Rough figures, taken from calculations and perturbed at random.

For the electron barrier from the first layer into the second layer of the YScO₃/Na₀.₅K₀.₅TaO₃ interface, pseudomorphic on K₀.₅Na₀.₅TaO₃(001) (remark: this method failed a lab check: barrier for electrons), approximate dielectric-dependent hybrid + SOC yields -2.86 eV.
For reference, the approximate HSE06 + SOC electron barrier from the first layer into the second layer for In0.6875Ga0.3125P/GaAs0.8125P0.1875 on GaAs(001) is about 0.1 eV.
In approximate HSE06 + SOC, the electron barrier from the first layer into the second layer associated with the Hg₀.₅Zn₀.₅S₀.₄₃₇₅Te₀.₅₆₂₅/CdSe₀.₈₁₂₅S₀.₁₈₇₅ interface, pseudomorphic on CdS₀.₁₈₇₅Se₀.₈₁₂₅(110) is -0.02 eV.
The approximate HSE06 + SOC value of the electron barrier from the first layer into the second layer for InP/In0.75Ga0.25P on InP(001) is 0.1 eV.
For the GaN/Ga₀.₇₅Al₀.₂₅N interface, pseudomorphic on ZnO(0001), we find the approximate HSE06 + SOC electron barrier from the first layer into the second layer to be 0.35 eV.
The table lists the approximate HSE06 + SOC electron barrier from the first layer into the second layer for the In₀.₅Al₀.₁₂₅Ga₀.₃₇₅As₀.₈₁₂₅P₀.₁₈₇₅/Hg₀.₁₈₇₅Zn₀.₄₃₇₅Cd₀.₃₇₅S₀.₄₃₇₅Se₀.₃₇₅Te₀.₁₈₇₅ interface, pseudomorphic on InP(110) (remark: this method failed a lab check: barrier for electrons) as -0.20 eV.
